ML-r2SCAN+rVV10 with HSE06 band edges gives a cubic Au(111)/orthorhombic ScAlN2(100) [wurtzite (11-20)] stack, fit 2 (remark: this method failed a lab check) a φ_Bp of 1.5 eV.
ML-r2SCAN+rVV10 with HSE06 band edges predicts that Pm-3m NiAl(110) on R-3m Ba3V2O8(0001) (remark: this method failed a lab check) has a φ_Bp of 3.9 eV.
ML-r2SCAN+rVV10 with HSE06 band edges predicts that a tetragonal Zr3Ge(110)/rhombohedral NaHF2(01-12) stack (remark: this method failed a lab check) has a φ_Bp of 7.9 eV.
ML-r2SCAN+rVV10 with HSE06 band edges gives a cubic CuAu3(100)/orthorhombic AlO2H(100) stack (remark: this method failed a lab check) a φ_Bp of 4.1 eV.
ML-r2SCAN+rVV10 with HSE06 band edges predicts that a tetragonal PdHg(101)/orthorhombic Gd3NbO7(010) stack (remark: this method failed a lab check; 4f levels left out) has a φ_Bp of 2.5 eV.
ML-r2SCAN+rVV10 with HSE06 band edges gives an orthorhombic ScGe2(010)/orthorhombic Ag2SeO4(001) stack (remark: this method failed a lab check) a φ_Bp of 1.9 eV.
ML-r2SCAN+rVV10 with HSE06 band edges gives I4/mcm Co2B(110) on C2/c Ta2O5(100) (remark: this method failed a lab check) a φ_Bp of 3.8 eV.
ML-r2SCAN+rVV10 with HSE06 band edges predicts that Fm-3m Rh(110) on P63mc AlN(10-10), fit 2 (remark: this method failed a lab check) has a φ_Bp of 2.4 eV.
ML-r2SCAN+rVV10 with HSE06 band edges predicts that a cubic Ti3InN(111)/tetragonal AgLaOS(001) stack (remark: this method failed a lab check) has a φ_Bp of 1.5 eV.
ML-r2SCAN+rVV10 with HSE06 band edges predicts that P63/mmc WB2(0001) on P42/mnm FeGa3(111) (remark: this method failed a lab check) has a φ_Bp of 0.6 eV.
ML-r2SCAN+rVV10 with HSE06 band edges predicts that P-6m2 NbN(10-10) on Fm-3m PbSe(111) (remark: this method failed a lab check) has a φ_Bp of -0.3 eV.
ML-r2SCAN+rVV10 with HSE06 band edges gives a cubic Nb(100)/orthorhombic SrZrO3(010) stack (remark: this method failed a lab check) a φ_Bp of 4.1 eV.